Surrogate-model predictions

ML-HSE06 run on 4H-SiC, Na_i-O_i pair (remark: shallow levels aren't counted) finished: transition level for +1/-1 relative to the VBM = 2.14 eV
ML-predicted HSE06 run on α-Al2O3, C occupying one Al site directly beside the Ni_i defect finished: binding energy of the pair in charge state +1 = 2.63 eV